Values estimated by a neural network for possibly hypothetical materials (not first-principles results).

formula  symmetry  functional  Poisson's ratio ν
Ba$_3$Sc$_2$O$_5$Te  P4/mmm  ML-DFT-r2SCAN  0.260
Mg7B14C18  P21/c  ML-DFT-r2SCAN  0.205
Sc$_4$MgZn$_3$  Pmmm  ML-DFT-r2SCAN  0.249
Zn$_2$GaTe$_4$  I-42m  ML-r2SCAN+rVV10  0.340
CoMgTiO4  P1  ML-r2SCAN+U  0.305
Ca2MgGa3Al4  P-4m2  ML-DFT-r2SCAN  0.252
PtTi3Sn6  R-3  ML-DFT-r2SCAN  0.304
Ti$_2$TaIn$_2$  C2/c  ML-DFT-r2SCAN  0.306